Throughout this document, values are a machine-learned model's estimates of what the named functional would produce, not calculations or measurements. Some random noise has been added.

Turning to the S_Si substitutional defect at the Si(110) face beneath a layer of ZrW$_2$ (remark: an idealized interface), the estimated r²SCAN interface segregation energy (referenced to the dopant inside the semiconductor, negative if the best interface site attracts it) amounts to -2.77 eV.
The table lists the estimated r²SCAN segregation energy for manganese at an interstitial site where ZrGe$_2$ meets Ge(100) (remark: an idealized interface) as about -3.5 eV.
For lithium at an interstitial site located at the Si(100)/YSb boundary (remark: an idealized interface), we find the estimated r²SCAN best-site segregation energy (interface minus semiconductor interior) to be -0.7 eV.
For an interstitial fluorine atom sitting between the LaSe film and the Si(111) surface (remark: an idealized interface), estimated r²SCAN gives the segregation energy (dopant energy at the best interface site minus that inside the semiconductor) as -3.7 eV.
Estimated r²SCAN bulk-to-interface transfer energy (dopant energy at the best interface site minus that in the semiconductor) for the La/Si(100) interface with nitrogen at a site normally held by Si (remark: an idealized interface): -3.9 eV.
For an interstitial gold atom sitting between the Pt$_2$Ge film and the Si(100) surface (remark: an idealized interface), the interface segregation energy expected from estimated r²SCAN is -2.58 eV.
Evaluating the interface segregation energy (lowest-energy interface site minus semiconductor bulk site) for the lithium interstitial at the interface of PdGa on Si(110) (remark: an idealized interface) with estimated r²SCAN gives -0.83 eV.
